Q: What does ML-r2SCAN+rVV10 give for SrIn<sub>2</sub>P<sub>2</sub>(10-10) [P6<sub>3</sub>/mmc]/SrF<sub>2</sub>(110) [Fm-3m] (remark: this method failed a lab check)?
A: The work of separation is 0.50 J/m².

Q: What does ML-r2SCAN+rVV10 give for K<sub>2</sub>SiF<sub>6</sub>(111) [Fm-3m]/CaSb<sub>2</sub>O<sub>6</sub>(10-12) [P-31m] (remark: this method failed a lab check)?
A: The work of separation is 0.37 J/m².

Q: What does ML-r2SCAN+rVV10 give for PbSe(110) [Fm-3m]/NaI(110) [Fm-3m] (remark: this method failed a lab check)?
A: The work of separation is 0.46 J/m².

Q: What does ML-r2SCAN+rVV10 give for R-3 MgPdF6(0001) on 4H SiC(11-20) (remark: this method failed a lab check)?
A: The work of separation is 3.43 J/m².

Task: estimate the ML-r2SCAN+rVV10 result for Zr<sub>3</sub>Te(100) [I-4]/Cu<sub>2</sub>ZnSnS<sub>4</sub>(100) [I-4] (remark: this method failed a lab check).
Answer: work of separation 3.16 J/m²

Task: estimate the ML-r2SCAN+rVV10 result for WN(0001) [P-6m2]/AlNbO<sub>4</sub>(110) [C2/m] (remark: this method failed a lab check).
Answer: work of separation 2.21 J/m²

Q: What does ML-r2SCAN+rVV10 give for NaCl(100) [Fm-3m]/AlN(10-10) [P6<sub>3</sub>mc] (remark: this method failed a lab check)?
A: The work of separation is 0.71 J/m².

Task: estimate the ML-r2SCAN+rVV10 result for Fm-3m RbF(100) on R-3m MoB2(10-11) (remark: this method failed a lab check).
Answer: work of separation 0.57 J/m²

Q: What does ML-r2SCAN+rVV10 give for LaNi<sub>2</sub>(100) [Fd-3m]/SiO<sub>2</sub>(100) [P4<sub>1</sub>2<sub>1</sub>2] (remark: this method failed a lab check)?
A: The work of separation is 3.34 J/m².

Task: estimate the ML-r2SCAN+rVV10 result for La<sub>2</sub>O<sub>3</sub>(0001) [P-3m1]/Si<sub>3</sub>Ge(110) [P-4m2] [diamond structure (100)] (remark: this method failed a lab check).
Answer: work of separation 1.36 J/m²

Q: What does ML-r2SCAN+rVV10 give for Bi<sub>2</sub>MoO<sub>6</sub>(110) [Pca2<sub>1</sub>]/BiCuS<sub>2</sub>(001) [Pnma] (remark: this method failed a lab check)?
A: The work of separation is 0.51 J/m².

Q: What does ML-r2SCAN+rVV10 give for Pbcm CaNb2O4(010) on I4/mcm Ba3SiO5(110) (remark: this method failed a lab check)?
A: The work of separation is 1.73 J/m².

Task: estimate the ML-r2SCAN+rVV10 result for BN(0001) [P6<sub>3</sub>/mmc]/RuAs<sub>2</sub>(010) [Pnnm] (remark: this method failed a lab check).
Answer: work of separation 0.30 J/m²

Q: What does ML-r2SCAN+rVV10 give for InSe(0001) [P6<sub>3</sub>/mmc]/YSb(100) [Fm-3m] (remark: this method failed a lab check)?
A: The work of separation is 0.34 J/m².

Q: What does ML-r2SCAN+rVV10 give for Fm-3m ThN(111) on P4/mmm TiAl(101) (remark: this method failed a lab check)?
A: The work of separation is 3.10 J/m².

Task: estimate the ML-r2SCAN+rVV10 result for NaLuS<sub>2</sub>(10-14) [R-3m]/ThNiSn(110) [F-43m] (remark: this method failed a lab check).
Answer: work of separation 0.98 J/m²

Task: estimate the ML-r2SCAN+rVV10 result for I4/mmm TiH2(112) on Pmc21 InGaN2(010) [wurtzite (10-10)], fit 2 (remark: this method failed a lab check).
Answer: work of separation 2.30 J/m²

Task: estimate the ML-r2SCAN+rVV10 result for Cu(111) [Fm-3m]/Ti<sub>9</sub>Se<sub>2</sub>(010) [Pbam] (remark: this method failed a lab check).
Answer: work of separation 2.44 J/m²

Q: What does ML-r2SCAN+rVV10 give for Fm-3m Co(110) on P42/mnm SnO2(110) (remark: this method failed a lab check)?
A: The work of separation is 2.01 J/m².

Q: What does ML-r2SCAN+rVV10 give for Pm-3m TmIn3(110) on P4/nmm CaHI(001) (remark: this method failed a lab check)?
A: The work of separation is 0.34 J/m².

Task: estimate the ML-r2SCAN+rVV10 result for P63/mmc Zr3Al3C5(0001) on Fd-3m Si(111), fit 3 (remark: this method failed a lab check).
Answer: work of separation 2.67 J/m²

Task: estimate the ML-r2SCAN+rVV10 result for Fm-3m SrTe(100) on Pm-3m BaSnO3(100), fit 3 (remark: this method failed a lab check).
Answer: work of separation 1.01 J/m²

Task: estimate the ML-r2SCAN+rVV10 result for LaMg(110) [Pm-3m]/Bi<sub>2</sub>Se<sub>3</sub>(0001) [R-3m] (remark: this method failed a lab check).
Answer: work of separation 2.16 J/m²

Q: What does ML-r2SCAN+rVV10 give for P3121 BaZnO2(0001) on Pnma LaYO3(110) (remark: this method failed a lab check)?
A: The work of separation is 1.92 J/m².

Task: estimate the ML-r2SCAN+rVV10 result for ZrIr<sub>3</sub>(100) [Pm-3m]/TiSi(210) [Pnma], lattice match 4 (remark: this method failed a lab check).
Answer: work of separation 5.12 J/m²

Q: What does ML-r2SCAN+rVV10 give for Bi<sub>3</sub>Se<sub>4</sub>(0001) [R-3m]/BaSiF<sub>6</sub>(11-20) [R-3m] (remark: this method failed a lab check)?
A: The work of separation is 0.21 J/m².

Task: estimate the ML-r2SCAN+rVV10 result for Fm-3m Xe(100) on P63mc GaN(11-20) (remark: this method failed a lab check).
Answer: work of separation 0.19 J/m²

Task: estimate the ML-r2SCAN+rVV10 result for PtS(101) [P4<sub>2</sub>/mmc]/Mg(10-10) [P6<sub>3</sub>/mmc] (remark: this method failed a lab check).
Answer: work of separation 2.11 J/m²

Q: What does ML-r2SCAN+rVV10 give for Ti(10-10) [P6<sub>3</sub>/mmc]/CaTi<sub>2</sub>O<sub>4</sub>(001) [Cmcm], lattice match 2 (remark: this method failed a lab check)?
A: The work of separation is 3.01 J/m².

Q: What does ML-r2SCAN+rVV10 give for Pt(111) [Fm-3m]/BaTiO<sub>3</sub>(110) [P4mm] (remark: this method failed a lab check)?
A: The work of separation is 1.20 J/m².

Task: estimate the ML-r2SCAN+rVV10 result for MnAs(10-10) [P6<sub>3</sub>/mmc]/BP(111)B [F-43m] (remark: this method failed a lab check).
Answer: work of separation 1.65 J/m²

Q: What does ML-r2SCAN+rVV10 give for CsF(100) [Fm-3m]/Hf(10-11) [P6<sub>3</sub>/mmc], lattice match 2 (remark: this method failed a lab check)?
A: The work of separation is 1.08 J/m².